PtAl3/amorphous HfSiO4 interface | ML-r2SCAN meta-GGA (remark: a learned potential made the glass) | unrelaxed interfacial separation energy per unit area 1.34 J/m^2
Sc/amorphous ZrO2 interface | ML-r2SCAN meta-GGA (remark: a learned potential made the glass) | unrelaxed interfacial separation energy per unit area 5.16 J/m^2
PbTa on amorphous Al2O3 with 2 O/nm² between them | ML-r2SCAN meta-GGA (remark: a learned potential made the glass) | unrelaxed interfacial separation energy per unit area 0.99 J/m^2
AuLa/amorphous Al2O3 interface, with 7 O/nm² at the interface | ML-r2SCAN meta-GGA (remark: a learned potential made the glass) | unrelaxed interfacial separation energy per unit area 3.00 J/m^2
largely disordered Ni3Zr on amorphous HfSiO4 with 4.5 O/nm² between them | ML-r2SCAN meta-GGA (remark: a learned potential made the glass) | unrelaxed interfacial separation energy per unit area 2.41 J/m^2
largely disordered Tl on amorphous HfO2 | ML-r2SCAN meta-GGA (remark: a learned potential made the glass) | unrelaxed interfacial separation energy per unit area 0.32 J/m^2
crystalline IrAl/amorphous HfSiO4 interface | ML-r2SCAN meta-GGA (remark: a learned potential made the glass) | unrelaxed interfacial separation energy per unit area 1.72 J/m^2
Ni3Ti/amorphous ZrO2 interface, with 7 O/nm² at the interface | ML-r2SCAN meta-GGA (remark: a learned potential made the glass) | unrelaxed interfacial separation energy per unit area 3.75 J/m^2
crystalline ScTa/amorphous HfO2 interface | ML-r2SCAN meta-GGA (remark: a learned potential made the glass) | unrelaxed interfacial separation energy per unit area 4.11 J/m^2
crystalline V3HfN4/amorphous SiO2 interface | ML-r2SCAN meta-GGA (remark: a learned potential made the glass) | unrelaxed interfacial separation energy per unit area 0.86 J/m^2
AgTi on amorphous HfO2 | ML-r2SCAN meta-GGA (remark: a learned potential made the glass) | unrelaxed interfacial separation energy per unit area 2.24 J/m^2
IrV on amorphous ZrO2 with 4.5 O/nm² between them | ML-r2SCAN meta-GGA (remark: a learned potential made the glass) | unrelaxed interfacial separation energy per unit area 3.65 J/m^2
largely disordered Zr3Y/amorphous HfO2 interface | ML-r2SCAN meta-GGA (remark: a learned potential made the glass) | unrelaxed interfacial separation energy per unit area 4.08 J/m^2
crystalline V on amorphous SiO2 | ML-r2SCAN meta-GGA (remark: a learned potential made the glass) | unrelaxed interfacial separation energy per unit area 2.91 J/m^2
Cr3Zr/amorphous SiO2 interface | ML-r2SCAN meta-GGA (remark: a learned potential made the glass) | unrelaxed interfacial separation energy per unit area 2.32 J/m^2
crystalline Cu3Ag/amorphous Al2O3 interface | ML-r2SCAN meta-GGA (remark: a learned potential made the glass) | unrelaxed interfacial separation energy per unit area 0.71 J/m^2